Predictions of a model fitted to DFT for possibly hypothetical materials (not simulated directly)

When rhombohedral Al<sub>9</sub>Ga<sub>6</sub>Nb<sub>3</sub>Sc<sub>2</sub> (R-3m) is calculated with ML-r²SCAN, the Young's modulus is 204 GPa.
We ran ML-r2SCAN with HSE06 band edges on interstitial O in SrAl2GeO6 (C2/c) (in the growth that favours it most) (remark: further charges may be stable) and found that its formation energy with Fermi level at valence band top (charge +2) is 1.68 eV.
When monoclinic Cd<sub>4</sub>Mg<sub>2</sub>Sn<sub>3</sub>O<sub>15</sub>S (P2<sub>1</sub>) is calculated with ML-r²SCAN, the longitudinal sound speed is 5.45 km/s.
When RaMgNbVSb2O9 (C2/m) is calculated with ML-r2SCAN+U shifted to the HSE06 gap, the direct absorption at 589 nm is 0.0 per μm.
We ran ML-r²SCAN on trigonal Mo<sub>3</sub>SrBaO<sub>12</sub> (P3m1) and found that its strongest infrared line is 806 cm-1.
We ran ML-r²SCAN on tetragonal SnBaGe (P4<sub>2</sub>/mnm) and found that its interband ε2 (2 eV) is 17.0.
We ran ML-r²SCAN on tetragonal GeCu<sub>4</sub> (P4/mmm) and found that its interband ε2 (1 eV) is 28.3.
We ran ML-PBEsol on tetragonal InRu<sub>3</sub>Zr<sub>4</sub>La (P4/nmm) and found that its Young's modulus is 120 GPa.